Estimated by a model fitted to DFT

Task: estimate the ML-predicted r²SCAN+rVV10 result for a film of chalcopyrite CuInTe2 (001) on half-Heusler YNiSb (110).
Answer: work of separation per unit area 1.61 J/m²

Q: What does ML-predicted r²SCAN+rVV10 give for a film of cubic BaSnO3 (100) on tetragonal HgCdTe2 (001) [zincblende (100)]?
A: The work of separation per unit area is 0.49 J/m².

Q: What does ML-predicted r²SCAN+rVV10 give for a film of tetragonal W5Si3 (101) on cubic DyH2 (110)?
A: The work of separation per unit area is 2.74 J/m².

Q: What does ML-predicted r²SCAN+rVV10 give for P21/m TaS3(10-1) on P-3m1 TiTe2(0001)?
A: The work of separation per unit area is 0.23 J/m².